formula & symmetry & case & theory & remark & result \\
\hline
HfZrCo$_2$Sb$_2$ & No. 6 & - & ML-hybrid DFT (HSE06) & - & estimated electronic band gap 1.56 eV \\
4H-SiC/a-AlScO$_3$ interface & - & - & ML-r2SCAN with hybrid band edges & a learned potential made the glass; this method failed a lab check & conduction-edge offset (barrier for electrons) 1.02 eV \\
orthorhombic Pd$_3$B(010) on tetragonal Sr$_2$ZnN$_2$(001) & - & - & ML-r2SCAN+rVV10 with HSE06 band edges & this method failed a lab check & n-type Schottky barrier 0.85 eV \\
Rb$_2$GeTeO$_6$ & No. 74 & - & ML-DFT (r2SCAN) & - & hole mass 2.74 m_0 \\
Cs$_2$UB$_2$O$_7$ & No. 15 & - & ML-hybrid DFT (HSE06) & - & estimated electronic band gap 4.20 eV \\
MnTa$_2$O$_6$ & No. 15 & oxygen vacancy diffusion, ion charge: -2, path: the easiest & ML-HSE06 on a learned potential's paths & - & activation energy for migration 0.93 eV \\
LaAg$_3$(11$\bar{2}$6) & No. 166 & - & ML-DFT (r2SCAN) & - & work function Φ 3.32 eV \\
zinc indium tin oxide glass (In/(Zn+In+Sn) = 0.33, Sn/(Zn+In+Sn) = 0.12) & - & - & ML-DFT (r2SCAN) & a learned potential made the glass & ε(0) 14.6 \\
YTaO$_4$ & No. 13 & boron replacing tantalum (B$_\text{Ta}$) & ML-r2SCAN with HSE06 band edges & further charges may be stable & (0/-) acceptor level above the valence band 1.74 eV \\
hexagonal MnSb(10$\bar{1}$0) grown on TiO$_2$(101) (I4$_1$/amd) & - & - & ML-r2SCAN+rVV10 & this method failed a lab check & work per unit area to separate the interface into two free surfaces 0.44 J/m² \\
Sm$_2$Fe$_3$Si$_5$(2 1 0) & No. 128 & - & ML-DFT (r2SCAN) & - & γ$_{surf}$ 1.67 J/m² \\
RbNa2BO3 & Pmmn & Ag on Na's site & ML-hybrid DFT (HSE06) & further charges may be stable & (+/0) donor level above the valence band 0.81 eV \\
KNb0.5Sb0.5O3/SrTiO3 on LaAl0.75Ga0.25O3(001) & - & - & an ML model of a dielectric-dependent hybrid with spin–orbit coupling & this method failed a lab check & conduction band offset of SrTiO$_3$ with respect to KNb$_{0.5}$Sb$_{0.5}$O$_3$ -0.76 eV \\
Ba3Ge6O6(SeN2)3N4 & P3 & - & ML-PBE0 & - & static dielectric constant κ 10.3 \\
MgGa$_2$SnO$_6$ & No. 146 & temperature: 300 & ML-DFT (r2SCAN) & - & Tr(κ$_L$)/3 of the isotopically pure material at 300 K (BTE, r2SCAN functional) 9.9 W m-1 K-1 \\
amorphous Zn70Ge22Al8 oxide & - & - & ML-r2SCAN+rVV10 & a learned potential made the glass & formation energy relative to the pure elements -1.77 eV atom⁻¹ \\
ZrC/ZnO(0001) stack & - & - & ML-r2SCAN with HSE06 band edges & this method failed a lab check & n-type Schottky barrier -0.31 eV \\
ZnS$_{0.625}$Se$_{0.375}$/Zn$_{0.5625}$Mg$_{0.4375}$S$_{0.625}$Se$_{0.375}$ interface, pseudomorphic on Zn$_{0.9375}$Cd$_{0.0625}$S(110) & - & - & ML-HSE06 with spin–orbit coupling & this method failed a lab check & conduction band offset of Zn$_{0.5625}$Mg$_{0.4375}$S$_{0.625}$Se$_{0.375}$ with respect to ZnS$_{0.625}$Se$_{0.375}$ 0.03 eV \\
Li$_3$BiTe$_3$ & No. 162 & - & ML-DFT (r2SCAN) & - & high-frequency dielectric constant ε$_∞$ 9.2 \\
CaTi$_4$O$_9$ & No. 59 & titanium vacancy defect (Vac$_\text{Ti}$) & ML-hybrid DFT (HSE06) & further charges may be stable & (0/-) acceptor level above the valence band 1.93 eV \\
In$_{0.5625}$Ga$_{0.4375}$P/In$_{0.5}$Al$_{0.5}$P interface, pseudomorphic on GaAs(110) & - & - & ML-HSE06 with spin–orbit coupling & this method failed a lab check & conduction band offset of In$_{0.5}$Al$_{0.5}$P with respect to In$_{0.5625}$Ga$_{0.4375}$P 0.01 eV \\
TiF$_4$(0 1 0) & No. 14 & from the bulk band edges & ML-hybrid DFT (HSE06) & - & ionization potential (IP) 12.06 eV \\
Ba2AsF & I41/amd & - & ML-HSEsol & - & high-frequency dielectric constant ε$_∞$ 6.01 \\
Si$_{0.7}$La$_{0.16}$Ta$_{0.14}$O$_x$ glass & - & - & ML-hybrid DFT (HSE06) & a learned potential made the glass & estimated band gap including tail states 5.46 eV \\